Calculated results with some random noise added

{"compound": "HfZrO4", "space_group": "Pc", "system": "N substituting for O next to Y replacing a Hf atom, an ordered alloy", "method": "approximate HSE06", "binding energy (positive if they attract) (Fermi level at the conduction band's bottom) [eV]": -0.17}
{"compound": "4H-SiC", "system": "Cl replacing a C atom beside As at a Si site", "method": "approximate HSE06", "binding energy (positive if they attract) (between neutral defects) [eV]": 2.16}
{"compound": "monoclinic ZrO2", "system": "Mg_Zr-Ti_Zr complex", "method": "approximate HSE06", "binding energy in the neutral charge state [eV]": -0.37}
{"compound": "cubic BN", "system": "carbon on the nitrogen site paired with a vacancy on the nitrogen site", "method": "approximate HSE06", "remark": "C_N–v_N can rearrange into a lower defect; v_N can rearrange into a lower defect", "binding energy (positive if they attract) (C_N(0) + v_N(+1) → C_N–v_N(+1)) [eV]": 1.69}
{"compound": "MgO", "space_group": "Fm-3m", "system": "Na at a site normally held by Mg and a vacant Mg site on neighbouring sites", "method": "approximate HSE06", "fixed-charge binding energy for Na_Mg(-1) + v_Mg(-1) → Na_Mg–v_Mg(-2) [eV]": 0.1}
{"compound": "monoclinic HfO2", "system": "extra H atom between lattice sites paired with an interstitial N atom at nearest-neighbour distance", "method": "approximate HSE06", "remark": "H_i–N_i(-2) can rearrange into a lower defect; the host may rearrange around H_i–N_i(-2); the host may rearrange around H_i–N_i(-4); H_i–N_i(-4) may not be converged; H_i–N_i can rearrange into a lower defect", "distance of the -2/-4 level below the conduction band [eV]": 0.51}
{"compound": "hafnon, HfSiO4", "system": "Al on Si's site next to Ti on Hf's site", "method": "approximate HSE06", "(-2/-3) level measured from the valence band maximum [eV]": 6.71}
{"compound": "diamond (C)", "system": "nearest-neighbor pair of a vacant C site and Ge at a C site", "method": "approximate HSE06", "binding energy of the complex formed via Ge_C(0) + v_C(0) → Ge_C–v_C(0) [eV]": 5.92}
{"compound": "bixbyite In2O3", "system": "nearest-neighbour pair of the Mo-on-In substitution and F occupying one O site", "method": "approximate HSE06", "charge-neutral pair binding energy [eV]": -0.36}
{"compound": "zinc-blende GaAs", "system": "As monovacancy with a single In atom replacing Ga as its nearest neighbour", "method": "approximate HSE06", "thermodynamic +1/-1 level above the valence band [eV]": 1.09}
{"compound": "zinc-blende ZnS", "system": "Cl on S's site next to Na on Zn's site", "method": "approximate HSE06", "complex binding energy, Cl_S(+1) + Na_Zn(-1) → Cl_S–Na_Zn(0) [eV]": 0.84}
{"compound": "zinc-blende BAs", "system": "one H atom in an interstitial position with substitutional C on the As site as its nearest neighbour", "method": "approximate HSE06", "binding energy for C_As(-1) + H_i(+1) → C_As–H_i(0) [eV]": 1.69}
{"compound": "rutile GeO2", "system": "nearest-neighbor pair of a H_i interstitial and a nitrogen atom occupying an oxygen site", "method": "approximate HSE06", "thermodynamic charge transition level (+1/0) from the valence band [eV]": 0.32}
{"compound": "zinc-blende InP", "system": "C atom at an interstitial site, q = +2", "method": "approximate r2SCAN", "long-range migration barrier (in all three dimensions) [eV]": 1.57}
{"compound": "orthorhombic Si2N2O", "system": "C in place of one N atom paired with an O vacancy", "method": "approximate HSE06", "binding energy (positive if they attract) (C_N(-1) + v_O(0) → C_N–v_O(-1)) [eV]": -0.07}
{"compound": "diamond cubic Si", "space_group": "Fd-3m", "system": "Pt_Si-Sb_Si complex", "method": "approximate HSE06", "binding energy at E_F = the valence band's top [eV]": -0.12}
{"compound": "WS2", "space_group": "P63/mmc", "system": "migration of interstitial N, bulk 2H, charge -1", "method": "approximate r2SCAN", "energy barrier for diffusion (excluding formation) (within the (0 0 1) plane) [eV]": 2.52}
{"compound": "β-Ga2O3", "system": "complex of Zn replacing a Ga atom and Zr on the Ga site", "method": "approximate HSE06", "depth of the +1/0 level below the CBM [eV]": 3.92}
{"compound": "low quartz (SiO2)", "system": "C at a site normally held by Si adjacent to substitutional C on the Si site", "method": "approximate HSE06", "remark": "C_Si–C_Si(0) may not be converged; the host may rearrange around C_Si–C_Si(-1)", "transition level above valence band (0/-1) [eV]": 6.25}
{"compound": "wurtzite GaN", "system": "Ca on Ga's site next to In on Ga's site", "method": "approximate HSE06", "pair binding energy for a Fermi level at mid-gap [eV]": -0.25}
{"compound": "Rh", "space_group": "Fm-3m", "system": "vacancy-mediated Mo diffusion, fcc, on Rh's site, paired with a vacancy of Rh", "method": "approximate r2SCAN", "migration energy (in all three dimensions) [eV]": 2.24}
{"compound": "zircon, ZrSiO4", "system": "substitutional F on the O sublattice next to N on the O site", "method": "approximate HSE06", "binding energy for F_O(+1) + N_O(-1) → F_O–N_O(0) [eV]": 0.7}
{"compound": "zinc-blende GaP", "system": "Mg on the Ga site next to a missing Ga atom", "method": "approximate HSE06", "remark": "Mg_Ga–v_Ga(0) can rearrange into a lower defect; Mg_Ga–v_Ga can rearrange into a lower defect; v_Ga can rearrange into a lower defect", "complex binding energy, Mg_Ga(-1) + v_Ga(0) + h⁺ → Mg_Ga–v_Ga(0) [eV]": 0.8}
{"compound": "rutile TiO2", "space_group": "P42/mnm", "system": "H_i defect directly beside Mg substituting for Ti", "method": "approximate HSE06", "remark": "sensitive to the host's soft mode; the host may rearrange around Mg_Ti–H_i(+1)", "transition level above valence band (+1/-1) [eV]": -0.26}
{"compound": "crystalline InGaZnO4, with Ga and Zn ordered in rows", "system": "one Zn atom in place of a host Ga atom paired with a vacancy left by a missing Ga atom at nearest-neighbour distance", "method": "approximate HSE06", "remark": "the host may rearrange around Zn_Ga–v_Ga(0); the host may rearrange around v_Ga(0); v_Ga can rearrange into a lower defect", "binding energy of the neutral pair [eV]": 1.16}
{"compound": "litharge-type SnO", "system": "complex of F substituting for O and a missing O atom", "method": "approximate HSE06", "binding energy, neutral complex from neutral partners [eV]": 0.59}
{"compound": "ZnTe", "system": "+1 state of interstitial Br atoms, zinc-blende", "method": "approximate r2SCAN", "remark": "The final single points moved r2SCAN's barrier by -0.15 eV, so it depends on the k-points, or on which electronic state a run finds", "migration barrier (in all three dimensions) [eV]": 0.62}
{"compound": "zinc-blende AlAs", "system": "vacancy on the As site", "method": "approximate HSE06", "+1/-1 level, VBM-referenced [eV]": 1.23}
{"compound": "Cu2O", "system": "Co interstitial with charge 0, cuprite, unpaired electrons: 3", "method": "approximate r2SCAN", "remark": "The search reached its limit of time before it had tried every likely hop, so a lower path is likelier than usual; Not every hop of the path was converged in the final supercell", "hopping barrier for long-range diffusion (in all three dimensions) [eV]": 0.42}
{"compound": "alpha-Al2O3", "space_group": "R-3c", "system": "titanium on the aluminum site beside carbon replacing an oxygen atom", "method": "approximate HSE06", "+1/0 level, VBM-referenced [eV]": 2.67}
{"compound": "rock-salt TiN", "system": "Pt on Ti moving with a neighbouring V_Ti", "method": "approximate r2SCAN", "migration barrier (in all three dimensions) [eV]": 3.85}
{"compound": "SiGe, ordered as zinc blende (the real alloy is random)", "system": "P_Si substitutional defect next to the F interstitial", "method": "approximate HSE06", "remark": "P_Si–F_i(+2) can rearrange into a lower defect; P_Si(+1) can rearrange into a lower defect; F_i(+1) can rearrange into a lower defect; F_i can rearrange into a lower defect", "energy gain upon P_Si(+1) + F_i(+1) → P_Si–F_i(+2) [eV]": -0.07}